Output of a DFT surrogate (not simulated directly).

formula & space group & system & theory & result \\
\hline
SrGa2Ge2 & P-3m1 & (10-11) surface & ML-RPBE & DFT (RPBE) adsorption energy for H* 0.13 eV \\
Zr2HfC3 & P21/c & (001) slab & ML-r2SCAN & O adsorption energy (r2SCAN) -0.06 eV \\